Surrogate-model predictions for possibly hypothetical materials:

## Na3Ca6Ti6Al19 (Fm-3m)
ML-r²SCAN results
interband ε2 (3 eV): 13.7

## yttrium zirconium phosphide Y$_{4}$ZrP$_{5}$ (I4/mmm, #139)
ML-r²SCAN results
interband ε2 (3 eV): 9.9